At the ML-DFT-r2SCAN level, Cd3Ga2S6 in R3 shows a largest shear piezoelectric strain coefficient of 11.7 pC/N.

At the ML-DFT-r2SCAN level, orthorhombic RbZn2F5 in Imma, no. 74 shows a longitudinal sound velocity v_L of 4.73 km s⁻¹.

At the ML-DFT-r2SCAN level, orthorhombic SrSnSi2O6 in Cmcm, no. 63 (T/K = 300) shows a frequency ω at which the normalized cumulative κ_L reaches 50% of 58.4 cm-1.

At the ML-DFT-r2SCAN level, triclinic Eu2AlCoS3O3 in P1, no. 1 shows a vibrational free energy F_vib at T = 200 K of 34.5 meV/atom.

According to ML-DFT-r2SCAN, monoclinic SrAlO3 in P21/c, no. 14 has a polaron mass for electrons of 2.58 m0.

At the ML-DFT-r2SCAN level, a neutral Zr vacancy in ZrAu5P3 in P21/m (Zr-rich) shows an unrelaxed E_form of 4.02 eV.

At the ML-r2SCAN shifted to the HSE06 gap level, tetragonal SrEuCu2Se2F2 in P4mm, no. 99 shows an absorption threshold for vertical transitions at α = 10 μm⁻¹ of 3.29 eV.

At the ML-HSE06 + SOC level, Ga0.4375In0.5625P/In0.0625Al0.25Ga0.6875As0.5P0.5 on a (001) In0.25Al0.75As substrate shows an estimated band gap of the second layer of 1.60 eV.